ML estimates for materials that may not exist (not first-principles results).

We ran ML-r2SCAN on amorphous germanium-antimony-selenium-sulfur (21 at.% Ge, 51 at.% Sb, 5 at.% Se and 23 at.% S) (remark: a learned potential made the glass) and found that its dielectric constant κ (static) is 30.7.
When Li4Ba3P4 (Immm) is calculated with ML-LAK, the estimated VBM–CBM gap is 0.59 eV.
We ran ML-r2SCAN on the (010) monoclinic Ag4Ga3Ge4In surface (P21/m) and found that its surface energy is 0.62 J m⁻².
When In0.1875Al0.125Ga0.6875As/In0.1875Al0.75Ga0.0625P on In0.048Ga0.952As(110) is calculated with ML-HSE06+SOC (remark: this method failed a lab check), the conduction band offset (In0.1875Al0.75Ga0.0625P relative to In0.1875Al0.125Ga0.6875As) is 0.06 eV.